Learned estimates of DFT results for materials that may not exist (not calculations)

Calculations on Dy4InGa3O12 [Ia-3] with ML-r²SCAN yield a modulus of elasticity in shear of 76 GPa.
Calculations on orthorhombic Hf2Rh5Ga [#55] with ML-r²SCAN yield a formation energy per atom of -0.94 eV per atom.